ReCa2C2 [Pnma]
functional: ML-r²SCAN
bulk elastic modulus: 76 GPa